Estimated by a model fitted to DFT

ML-predicted HSE run on HZO (Pc), complex formed by a Fe atom occupying a Hf lattice site and a C interstitial defect (Fe_Hf–C_i), an ordered alloy (remark: shallow levels aren't counted) finished: ε(+2/+3) − Ev = 1.79 eV
ML-predicted HSE run on monoclinic zirconium oxide (P21/c), complex formed by a W atom occupying a Zr lattice site and a C interstitial defect (W_Zr–C_i) (remark: shallow levels aren't counted) finished: ε(-2/-1) − Ev = 4.29 eV
ML-predicted HSE run on ferroelectric orthorhombic hafnium dioxide, complex formed by an Al atom occupying a Hf lattice site and a Lu atom occupying a Hf lattice site (Al_Hf–Lu_Hf) (remark: shallow levels aren't counted) finished: ε(-2/0) − Ev = 1.44 eV
ML-predicted HSE run on gallium(III) nitride, complex formed by a Cl atom occupying a N lattice site and a Li interstitial defect (Cl_N–Li_i) (remark: shallow levels aren't counted) finished: ε(+1/+3) − Ev = 2.51 eV
ML-estimated HSE run on 3C-silicon carbide (F-43m), complex formed by a Cl atom occupying a C lattice site and a Cl atom occupying a C lattice site (Cl_C–Cl_C) (remark: shallow levels aren't counted) finished: ε(+1/+2) − Ev = 2 eV
ML-estimated HSE run on alpha-aluminium oxide (R-3c), complex formed by an O antisite on the Al site and a Fe interstitial defect (O_Al–Fe_i) (remark: shallow levels aren't counted) finished: ε(-4/-3) − Ev = 7.48 eV
surrogate HSE run on low quartz (silicon dioxide), complex formed by an As atom occupying an O lattice site and a Si monovacancy (As_O–V_Si) (remark: shallow levels aren't counted) finished: ε(-1/0) − Ev = 4.16 eV
ML-predicted HSE run on diamond (carbon), complex formed by substitutional N and a Be interstitial defect (N_C–Be_i) (remark: shallow levels aren't counted) finished: ε(0/+1) − Ev = 3.12 eV
ML-HSE run on antiferrodistortive strontium titanium oxide, complex formed by a Cu atom occupying a Ti lattice site and a Fe atom occupying a Ti lattice site (Cu_Ti–Fe_Ti) (remark: shallow levels aren't counted) finished: ε(+1/+2) − Ev = 0.31 eV
ML-estimated HSE run on silicon, complex formed by substitutional Te and a Cr interstitial defect (Te_Si–Cr_i) (remark: shallow levels aren't counted) finished: ε(0/+1) − Ev = 1.1 eV
ML-estimated HSE run on indium(III) phosphide, complex formed by a Sn atom occupying an In lattice site and a Fe interstitial defect (Sn_In–Fe_i) (remark: shallow levels aren't counted) finished: ε(+1/+2) − Ev = 0.58 eV
estimated HSE run on zinc(II) oxide, complex formed by a Ta atom occupying a Zn lattice site and interstitial Zn (Ta_Zn–Zn_i) (remark: shallow levels aren't counted) finished: ε(+2/+3) − Ev = 1.93 eV
estimated HSE run on aluminum nitride, complex formed by a La atom occupying an Al lattice site and a P atom occupying a N lattice site (La_Al–P_N) (remark: shallow levels aren't counted) finished: ε(+3/+4) − Ev = 0.37 eV
estimated HSE run on monoclinic gallia, complex formed by an As atom occupying an O lattice site and a Mo atom occupying a Ga lattice site (As_O–Mo_Ga) (remark: shallow levels aren't counted) finished: ε(+4/+5) − Ev = 0.99 eV
ML-HSE run on zinc-blende SiGe, complex formed by a Fe atom occupying a Si lattice site and a Pt atom occupying a Ge lattice site (Fe_Si–Pt_Ge), an ordered alloy (remark: shallow levels aren't counted) finished: ε(-1/0) − Ev = 0.61 eV